Estimates, from a fitted model

Columns: ML-estimated volume per atom V₀ [Å³]; ML-estimated polycrystalline shear modulus [GPa]; ML-estimated Debye temperature Θ_D [K]; ML-estimated formation energy [eV/at.]; ML-estimated bulk modulus B [gigapascals]
Re3Tl2S6 is 22 21.5 170 -0.51 42.2
Ce2Zn6Sn3 is 22 40.9 270 -0.42 70
K3Bi2Pd3 is 29 11.4 150 -0.38 27.0
K3B11 is 12.5 70 740 -0.14 81
Ni3GdO (Pm-3m, No. 221) is 13.0 60 320 -1.07 143
Fe6AlEuBa5S14 is 23 23.6 260 -1.52 51
Cd2CaP2O8 is 12.5 37.2 400 -2.49 81
CdInP (P213, No. 198) is 24 25.0 220 -0.17 54
Bi6SnS10 is 25 21.0 200 -0.35 40.3
Zn16Nb (Cmcm, No. 63) is 15.1 48.3 330 -0.09 90
MnK2AsO4F is 15.3 23.6 330 -2.17 48.5
SnNa3CsO4 is 17.2 21.5 300 -1.83 45.5
HgH6C5I2Cl2O2 (P-1, No. 2) is 16.7 4.53 150 -0.33 9.1
MnK2F is 29 8.8 210 -1.37 18.7
NaPH2O2F4 is 11.7 11.9 320 -2.34 22.1
TmCs2Br4 (I4/mmm, No. 139) is 41 6.9 120 -2.05 14.7
KNa0.18Li5.82SbO6 is 10.2 54 600 -2.07 82
CuEuH2Te2O9 is 11.9 39.2 350 -1.59 79
Pb16FeVBr2ClO3 is 27 13.9 130 -0.47 39.3
FeAgO6Te2 is 14.3 27.3 280 -1.15 59
Gd3Ni2B2N3 is 12.7 85 390 -1.21 158
K2P4Zn4S15 is 23 13.9 260 -0.77 25.4
NdPB is 17.2 65 400 -1.13 112
PbNiSe2S6 is 23 15.4 210 -0.22 27.6